Estimates from a network trained on simulations for possibly hypothetical materials (not first-principles results).

When the (010) facet of YTaNb2O6 (space group Cmcm) (from the bulk band edges) is calculated with ML-r2SCAN meta-GGA, the IP is 2.67 eV. When Ca6Ir2N (space group P2_1/c) is calculated with ML-r2SCAN meta-GGA, the ω_p is 2.07 eV. When the (01-14) facet of ZnTi2CN2 (space group P-3m1) is calculated with ML-r2SCAN meta-GGA, the surface energy γ is 1.14 J/m^2. We ran ML-r2SCAN meta-GGA on SrAlSbO (space group P6_3mc) (calculated at 300 K) and found that its κ_lat without phonon-isotope scattering is 7.0 W m⁻¹ K⁻¹. We ran ML-HSE06 hybrid DFT on the Al_O defect in Ag2CuAsO4 (space group P1) (remark: further charges may be stable) and found that its transition level ε(0/-) measured from the VBM is 0.95 eV. We ran ML-HSE06 hybrid DFT on the (102) facet of AsCuS2 (space group Pnma) (from the bulk band edges) and found that its IP is 5.41 eV. We ran ML-r2SCAN+rVV10 on amorphous Hf0.37La0.32Ba0.25Al0.06O1.38N0.12 (remark: a learned potential made the glass) and found that its E_form is -3.40 eV per atom. We ran ML-HSE06 hybrid DFT on Ba4SrHgTe2O12 (space group Fm-3m) and found that its estimated electronic band gap is 3.02 eV. We ran ML-r2SCAN+U on Ca4ZnNiO6 (space group Immm) and found that its estimated electronic band gap is 3.13 eV. We ran ML-r2SCAN meta-GGA on Ti3La3Al2 (space group Immm) and found that its ω_p is 2.07 eV. When Sr10Sc9Al6Ag6P28 (space group P2_1) is calculated with ML-r2SCAN+rVV10, the G is 41.5 GPa. We ran ML-r2SCAN meta-GGA on GaCoCu2NiGe3 (space group Pm) and found that its ω_p is 4.68 eV.